Surrogate-model predictions

estimated r2SCAN predicts that Te on N moving with a neighbouring V_N with charge +2 in Si2N2O (orthorhombic) has a migration barrier of 4.28 eV.
ML-predicted HSE06 predicts that Sn occupying one C site adjacent to a single H interstitial in 4H-SiC (space group P63mc) has a binding energy when E_F lies at mid-gap of 0.76 eV.
surrogate r2SCAN predicts that the interstitial Mg atom, q = +2 in tetragonal ZrO2 has a kinetic barrier to long-range diffusion of 2.17 eV.
ML-estimated HSE06 gives the first-neighbour pair formed by W at a site normally held by Ga and an interstitial Li atom in zinc-blende GaAs a binding energy with pair and constituents neutral of 0.63 eV.
estimated HSE06 gives a complex of a N atom occupying an O site and Sc substituting for Hf in HfO2 (space group Pca21) a fixed-charge binding energy for N_O(-1) + Sc_Hf(-1) → N_O–Sc_Hf(-2) of -0.37 eV.
ML-predicted HSE06 predicts that a complex of substitutional aluminum on the zirconium sublattice and a Li_Zr substitution in HfZrO4 (space group Pc) (an ordered alloy) has a charge-conserving binding energy for Al_Zr(-1) + Li_Zr(-1) → Al_Zr–Li_Zr(-2) of 0.85 eV.
ML-HSE06 predicts that one K atom in an interstitial position paired with one I atom in place of a host O atom at nearest-neighbour distance in tetragonal SrTiO3 has a binding energy for E_F pinned at the host's own trapped hole's level of -0.1 eV.
ML-HSE06 gives Ca on Al's site next to La on Al's site in wurtzite AlN (space group P63mc) a binding energy of the neutral pair of 0.2 eV.